Machine-learning estimates for known or invented materials (not first-principles results)

| Formula | Space group | Theory | Specific heat at constant volume at 298 K [J/(g K)] |
|---|---|---|---|
| Ag3Ta15Zr2YLa | No. 8 | ML-r2SCAN | 0.154 |
| VAl5Co6 | No. 65 | ML-r2SCAN | 0.479 |
| Cs2AgVO4 | Cmc21 | ML-r2SCAN | 0.335 |
| AlB5O9 | No. 159 | ML-r2SCAN | 0.813 |
| LiU3O8 | Amm2 | ML-r²SCAN+U | 0.292 |
| Ca2Al6O17B4 | No. 8 | ML-r2SCAN | 0.793 |
| MnNa2SeSO | No. 44 | ML-r2SCAN | 0.579 |
| Zn4TeSeS2 | No. 121 | ML-r²SCAN+rVV10 | 0.349 |